osmium (0001) bonded to molybdenum monoboride (112) | ML-r2SCAN+rVV10 (remark: this method failed a lab check) | reversible work per unit area to separate the interface into two free surfaces 5.06 J/m^2
Ti(0001) on MoC(10−11) (tungsten carbide structure) | ML-r2SCAN+rVV10 (remark: this method failed a lab check) | reversible work per unit area to separate the interface into two free surfaces 4.92 J/m^2
lead (001) bonded to yttrium fluoride (010) | ML-r2SCAN+rVV10 (remark: this method failed a lab check) | reversible work per unit area to separate the interface into two free surfaces 0.25 J/m^2
osmium (0001) bonded to WSi-terminated pentatungsten trisilicide (110) | ML-r2SCAN+rVV10 (remark: this method failed a lab check) | reversible work per unit area to separate the interface into two free surfaces 5.45 J/m^2
nickel monoaluminide (110) bonded to platinum silicide (111) | ML-r2SCAN+rVV10 (remark: this method failed a lab check) | reversible work per unit area to separate the interface into two free surfaces 2.68 J/m^2
Os(0001) on B-ended AlB2(0001) (aluminium diboride structure) | ML-r2SCAN+rVV10 (remark: this method failed a lab check) | reversible work per unit area to separate the interface into two free surfaces 4.45 J/m^2
silver (001) bonded to diniobium carbide (01−11) | ML-r2SCAN+rVV10 (remark: this method failed a lab check) | reversible work per unit area to separate the interface into two free surfaces 2.45 J/m^2
platinum (001) bonded to Mo-terminated dimolybdenum boride (001) | ML-r2SCAN+rVV10 (remark: this method failed a lab check) | reversible work per unit area to separate the interface into two free surfaces 5.88 J/m^2
Ni(111) on TaN-ended Ta2N(11−21) (ε-Fe2N structure) | ML-r2SCAN+rVV10 (remark: this method failed a lab check) | reversible work per unit area to separate the interface into two free surfaces 4.44 J/m^2
Zn(0001) on Nb-ended Nb2AlC(0001) (211 MAX structure) | ML-r2SCAN+rVV10 (remark: this method failed a lab check) | reversible work per unit area to separate the interface into two free surfaces 3.51 J/m^2
strontium (111) bonded to Ca-terminated calcium zirconate (010) | ML-r2SCAN+rVV10 (remark: this method failed a lab check) | reversible work per unit area to separate the interface into two free surfaces 0.86 J/m^2
CuAu(101) on W-ended W2B(001) (CuAl2 structure) | ML-r2SCAN+rVV10 (remark: this method failed a lab check) | reversible work per unit area to separate the interface into two free surfaces 3.98 J/m^2
palladium (001) bonded to tin monoxide (001) | ML-r2SCAN+rVV10 (remark: this method failed a lab check) | reversible work per unit area to separate the interface into two free surfaces 2.36 J/m^2
rhenium (0001) bonded to gallium phosphate (01−12) | ML-r2SCAN+rVV10 (remark: this method failed a lab check) | reversible work per unit area to separate the interface into two free surfaces 1.51 J/m^2
nickel (111) bonded to Ga-terminated Ti2GaC (0001) | ML-r2SCAN+rVV10 (remark: this method failed a lab check) | reversible work per unit area to separate the interface into two free surfaces 3.97 J/m^2
ruthenium aluminide (110) bonded to niobium pentoxide (111) | ML-r2SCAN+rVV10 (remark: this method failed a lab check) | reversible work per unit area to separate the interface into two free surfaces 1.38 J/m^2